According to ML-r²SCAN, a neutral O vacancy in Al2Te2O7 (space group Pnnm) (O-rich) has a defect formation enthalpy ΔH$_f$ of 3.2 eV.